KSeO3F (P2_1/c), (010) surface; ML-r2SCAN meta-GGA; mean in-plane tensile surface stress: 0.1 N/m
gallium iron boride GaFe4B2 (Pnnm), (010) surface; ML-r2SCAN meta-GGA; mean in-plane tensile surface stress: 1.8 N/m
molybdenum ruthenium aluminum boride Mo2RuAl4B2 (Pmmn), (010) surface; ML-r2SCAN meta-GGA; mean in-plane tensile surface stress: 2.4 N/m
chromium ruthenium oxide Cr6RuO12 (P-1), (001) surface; ML-r2SCAN meta-GGA; mean in-plane tensile surface stress: 0.3 N/m
In2TeSe4 (C2/m), (001) surface; ML-r2SCAN+rVV10; mean in-plane tensile surface stress: 0.1 N/m
CsCl-type ScCo, (110) surface; ML-r2SCAN meta-GGA; mean in-plane tensile surface stress: 1.0 N/m
CaTl3 (Cmcm), (131) surface; ML-r2SCAN meta-GGA; mean in-plane tensile surface stress: 0.7 N/m
copper molybdenum silicide CuMo2Si2 (P4/mbm), (110) surface; ML-r2SCAN meta-GGA; mean in-plane tensile surface stress: 2.5 N/m